ML estimates.

When R-3m As(0001) on Fddd Sc2S3(111) is calculated with ML-r2SCAN+rVV10 (remark: this method failed a lab check), the work of separation is 0.32 J/m².
When Ba2CdO2I2 [P-3] is calculated with ML-DFT-HSE06, the predicted band gap is 4.05 eV.
We ran ML-r2SCAN+rVV10 on amorphous 59.1ZnO–13.6Ta2O5–27.3SnO2 (mol%) (remark: a learned potential made the glass) and found that its formation energy is -2.10 eV/atom.
When the (010) face of RuNi3Cu4 [Immm] is calculated with ML-DFT-r2SCAN, the surface energy is 1.99 J/m².
When amorphous Si86Al14 oxynitride with 37% N is calculated with ML-DFT-r2SCAN (remark: a learned potential made the glass), the formation energy is -2.14 eV/atom.
We ran ML-HSE06 + spin-orbit coupling on In0.25Ga0.75As0.6875Sb0.3125/Al0.1875Ga0.8125As0.5625Sb0.4375 on InP(001) (remark: this method failed a lab check) and found that its hole barrier from the first layer into the second is 0.05 eV.
We ran ML-r2SCAN+rVV10 on Zn4SbTe2I [I-42m] and found that its hole mass is 0.46 m_e.
We ran ML-DFT-HSE06 on a-Sb18Al4Te78 (remark: a learned potential made the glass) and found that its predicted gap without tail states is 1.13 eV.